Surrogate-model predictions

With ML-r2SCAN+rVV10, we obtain for a tetragonal Mo₅Si₃ (101)/orthorhombic Na₂PtO₂ (011) junction (remark: this method failed a lab check: work of separation) a work of separation of 1.58 J/m².
Calculations on Pnnm CrB4(100) on P21/c Pd7Se2(001) with ML-r2SCAN+rVV10 yield a work of separation of 4.06 J/m².
With ML-r2SCAN+rVV10, we obtain for an antifluorite Mg₂Si (111)/trigonal Pr₂O₂S (0001) junction a work of separation of 0.86 J/m².
Calculations on Fm-3m RbF(100) on Pa-3 ZnSe2(100) with ML-r2SCAN+rVV10 yield a work of separation of 0.2 J/m².
Calculations on P42/mnm CrO2(110) on I4/mmm Sm2O2Te(101) with ML-r2SCAN+rVV10 (remark: this method failed a lab check: work of separation) yield a work of separation of 1.52 J/m².
Calculations on a fcc Au (100)/orthorhombic Pt₃Ge₂ (100) junction with ML-r2SCAN+rVV10 yield a work of separation of 2.64 J/m².
With ML-r2SCAN+rVV10, we obtain for a monoclinic Ta₆S (001)/loellingite FeAs₂ (010) junction (remark: this method failed a lab check: work of separation) a work of separation of 3.23 J/m².
With ML-r2SCAN+rVV10, we obtain for an orthorhombic YGe₃ (010)/cubic InAs (110) junction (remark: this method failed a lab check: work of separation) a work of separation of 1.46 J/m².
Calculations on a CrB-type TaB (001)/tetragonal Na₂HgO₂ (001) junction with ML-r2SCAN+rVV10 (remark: this method failed a lab check: work of separation) yield a work of separation of 2.44 J/m².
Calculations on Cd(0001) on MoB2(01−12) (rhombohedral MoB2 structure) with ML-r2SCAN+rVV10 (remark: this method has passed no lab check, and failed one on pairs that react) yield a work of separation of 2.13 J/m².
With ML-r2SCAN+rVV10, we obtain for an anti-ThCr2Si2-type Gd₂BiO₂ (001)/zircon-type TaBO₄ (110) junction (remark: this method failed a lab check: work of separation) a work of separation of 2.42 J/m².
Calculations on a cubic SrMnO₃ (100)/rosiaite-type PbSb₂O₆ (101̄2) junction with ML-r2SCAN+rVV10 yield a work of separation of 1.68 J/m².
Calculations on a fcc Ag (111)/tetragonal TlInTe₂ (100) junction with ML-r2SCAN+rVV10 (remark: this method failed a lab check: work of separation) yield a work of separation of 0.65 J/m².
With ML-r2SCAN+rVV10, we obtain for a monoclinic ZrS₃ (001)/HfO₂ (010) (Pbca) junction a work of separation of 0.29 J/m².
Calculations on a hexagonal Tm (0001)/cubic FeSi (100) junction with ML-r2SCAN+rVV10 (remark: this method failed a lab check: work of separation) yield a work of separation of 4.01 J/m².
With ML-r2SCAN+rVV10, we obtain for Fm-3m CoSi2(111) on Fd-3m MgCu2(111) a work of separation of 2.98 J/m².